ML-r2SCAN+rVV10 predicts that Pm-3m CsBr(110) on I4/mmm Ba2ZrO4(001) (remark: this method failed a lab check) has an ideal work of separation of 0.34 J/m^2.

ML-r2SCAN+rVV10 gives Fm-3m Ca(111) on R-3m NaYS2(0001) (remark: this method failed a lab check) an ideal work of separation of 0.41 J/m^2.

ML-r2SCAN+rVV10 gives MgMoN$_2$(0001) with a titanium trialuminide (112) overlayer (remark: this method failed a lab check) an ideal work of separation of 1.73 J/m^2.

ML-r2SCAN+rVV10 predicts that Li$_2$PdO$_2$(001) with a zirconium dodecaboride (100) overlayer (remark: this method failed a lab check) has an ideal work of separation of 1.97 J/m^2.

ML-r2SCAN+rVV10 gives calcium chromate (100) with a germanium(110) overlayer (remark: this method failed a lab check) an ideal work of separation of 0.79 J/m^2.

ML-r2SCAN+rVV10 gives tantalum(V) nitride (023) with a magnesium bromide (0001) overlayer (remark: this method failed a lab check) an ideal work of separation of 0.27 J/m^2.

ML-r2SCAN+rVV10 gives 4H SiC(0001)A on Fd-3m YNi2(110), fit 4 (remark: this method failed a lab check) an ideal work of separation of 4.51 J/m^2.

ML-r2SCAN+rVV10 predicts that dicobalt boride (101) with a TbMg(100) overlayer (remark: this method failed a lab check) has an ideal work of separation of 3.84 J/m^2.

ML-r2SCAN+rVV10 predicts that tungsten carbide (10-10) with a lead telluride (100) overlayer (remark: this method failed a lab check) has an ideal work of separation of 1.13 J/m^2.

ML-r2SCAN+rVV10 gives Fm-3m Pb(111) on P42/mnm MnO2(100) (remark: this method failed a lab check) an ideal work of separation of 1.50 J/m^2.

ML-r2SCAN+rVV10 gives indium monosulfide (010) with a cubic copper(I) iodide (110) overlayer (remark: this method failed a lab check) an ideal work of separation of 0.51 J/m^2.

ML-r2SCAN+rVV10 predicts that zinc diarsenide (010) with a lutetium(10-10) overlayer (remark: this method failed a lab check) has an ideal work of separation of 2.62 J/m^2.

ML-r2SCAN+rVV10 predicts that boron arsenide (110) with a CuAu(110) overlayer (remark: this method failed a lab check) has an ideal work of separation of 1.80 J/m^2.

ML-r2SCAN+rVV10 predicts that strontium stannate (010) with a barium fluoride (111) overlayer (remark: this method failed a lab check) has an ideal work of separation of 1.07 J/m^2.

ML-r2SCAN+rVV10 predicts that rhombohedral indium monoselenide (0001) with a NdMg$_2$(111) overlayer (remark: this method failed a lab check) has an ideal work of separation of 1.79 J/m^2.

ML-r2SCAN+rVV10 gives barium hexafluorostannate (11-20) with a ThNi$_2$(10-11) overlayer (remark: this method failed a lab check) an ideal work of separation of 2.17 J/m^2.